ML-DFT-HSE06 predicts that F5Na3Pd (space group P4/mbm) has an electronic permittivity of 2.1.
ML-r²SCAN+rVV10 predicts that Hf-Al-Ti-O glass (cation ratio Hf:Al:Ti = 68:23:9) (remark: a learned potential made the glass) has a density of 7.9 g/cm³.
ML-r²SCAN and r²SCAN+rVV10 gives Br4Ca2CdF2 (space group Pm) a static permittivity of 8.
ML-r²SCAN+rVV10 gives the As(0001)/single-layer GaS contact a unrelaxed work of separation of 0.2 J/m².